Surrogate-model predictions

* wurtzite AlN, Ge_Al-W_Al complex: ML-HSE06 pair binding energy at total charge +4 -1.68 eV
* SiC, Ta on interstitial sites in the +2 charge state, 4H: ML-predicted HSE06 migration barrier 2.21 eV
* alpha-quartz SiO2 (P3221), nearest-neighbor pair of a phosphorus atom occupying a silicon site and bromine replacing an oxygen atom: surrogate HSE06 binding energy of the neutral pair 3.68 eV
* Hf0.5Zr0.5O2 in hafnia's polar orthorhombic form, with Hf and Zr in alternate (001) planes, Li occupying one Hf site in the first coordination shell of an extra Cu atom between lattice sites: estimated HSE06 defect-pair binding energy for Li_Hf(-1) + Cu_i(+2) → Li_Hf–Cu_i(+1) 1.62 eV
* rhombohedral LaAlO3, diffusing Fe interstitials in the +3 charge state: ML-r2SCAN migration barrier 2.01 eV
* bixbyite In2O3, Lu_In with a neighbouring V_In in the -3 charge state: ML-HSE06 long-range migration barrier 2.51 eV
* monoclinic ZrO2 (P21/c), complex of titanium substituting for zirconium and titanium at a zirconium site: ML-HSE06 (remark: shallow levels aren't counted) +2/+1 charge-state transition energy above the VBM 0.25 eV
* zinc-blende ZnS, one Ag atom in place of a host Zn atom and Ni occupying one Zn site side by side: ML-predicted HSE06 binding energy at E_F = the valence band's top 0.23 eV
* polar orthorhombic HfO2, complex of Ti at a site normally held by Hf and Sn occupying one Hf site at nearest-neighbour separation: ML-HSE06 (remark: shallow levels aren't counted) ε(+2/+1) above the valence band maximum 0.43 eV
* TaC, P substituting C and migrating via a C vacancy, rock-salt: estimated r2SCAN migration barrier 3.89 eV
* InGaZnO4 (P2/m), nearest-neighbor pair of substitutional Sn on the Ga sublattice and P substituting for Ga, an ordered alloy: ML-estimated HSE06 binding energy when E_F lies at mid-gap -0.64 eV
* β-Ga2O3, Sr_Ga bound to a nearest-neighbour Ga vacancy carrying total charge -4: ML-r2SCAN hopping barrier for long-range diffusion 2.27 eV
* ZnSe (F-43m), 0 state of mobile interstitial Pt, zinc-blende: ML-predicted r2SCAN kinetic barrier to long-range diffusion 0.63 eV
* β-Si3N4, Ta in interstitial configuration carrying total charge 0: surrogate HSE06 migration barrier 0.63 eV
* rutile GeO2, interstitially diffusing As in charge state +1: ML-r2SCAN migration barrier 0.93 eV
* rock-salt MgO, interstitial C next to Ba at a site normally held by Mg: estimated HSE06 pair binding energy for a Fermi level at the conduction band's bottom 0.55 eV
* diamond-cubic Ge, first-neighbour pair formed by C occupying one Ge site and Fe at an interstitial site: surrogate HSE06 (remark: shallow levels aren't counted) +1/0 level, VBM-referenced 0.47 eV
* wurtzite GaN, substitutional La on the Ga site paired with Lu on the Ga sublattice at nearest-neighbour distance: ML-HSE06 binding energy (positive if they attract) (between neutral defects) -0.03 eV
* diamond cubic Si (Fd-3m), Te_Si-Cr_i pair: ML-estimated HSE06 (remark: shallow levels aren't counted) E(+1/0) − E_VBM 1.1 eV
* h-BN, Mn atom occupying a B site next to Se replacing a N atom: ML-estimated HSE06 (remark: shallow levels aren't counted) ε(0/-1) above the valence band maximum 4.98 eV
* ZnTe, Hf substituting Zn and migrating via a Zn vacancy with charge -2, zinc-blende: ML-estimated r2SCAN energy barrier for diffusion (excluding formation) 1.55 eV
* α-Al2O3, Te on O's site next to Ti on Al's site: ML-HSE06 (remark: shallow levels aren't counted) transition level above valence band (+4/+3) 0.29 eV
* zinc-blende GaAs, Co(i) carrying total charge +3: ML-HSE06 activation energy for migration 1.14 eV
* hexagonal La2O3, Ga on O's site next to Hf on La's site: estimated HSE06 (remark: shallow levels aren't counted) location of ε(+2/+1) above the valence band edge 2.93 eV
* bixbyite Y2O3, zinc atom occupying an yttrium site next to a Zr_Y substitution: ML-predicted HSE06 (remark: shallow levels aren't counted) -2/-3 level relative to the VBM 5.6 eV
* zinc-blende GaP, Si on the Ga sublattice directly beside substitutional Ag on the Ga site: ML-estimated HSE06 binding energy, neutral complex from neutral partners 2.44 eV
* wurtzite ZnO, F_O-N_O complex: ML-predicted HSE06 binding energy (positive if they attract) (F_O(+1) + N_O(-1) → F_O–N_O(0)) 0.58 eV
* hafnon, HfSiO4, vacancy on the Si site beside Al replacing a Hf atom: ML-HSE06 (remark: shallow levels aren't counted) position of the -4/-5 level above the VBM 3.53 eV
* SiGe, ordered as zinc blende (the real alloy is random), +3 state of mobile interstitial Nb: surrogate HSE06 migration barrier 1.72 eV
* cubic BAs (F-43m), Hf atom occupying a B site paired with Te replacing an As atom: estimated HSE06 stabilization energy of the pair in Hf_B(+1) + Te_As(+1) + e⁻ → Hf_B–Te_As(+1) -0.37 eV